# Approximate values from a learned model for known or invented materials (not simulated directly)

[ML-r²SCAN+rVV10] InBiS2 (Cmcm): formation energy = -0.48 eV atom⁻¹
[ML-r²SCAN+rVV10] monoclinic ZrSe3 (001)/rhombohedral Bi2Te3 (0001) (remark: this method failed a lab check): work of separation W_sep = 0.27 J/m²